# Neural-network predictions for known or invented materials

Fe₂In₂S₅ (P2/c) by ML-r2SCAN+rVV10 -> bulk modulus B0 48 GPa
Ac2NiBSiN (P4/nmm) by ML-r2SCAN+rVV10 -> bulk modulus B0 99 GPa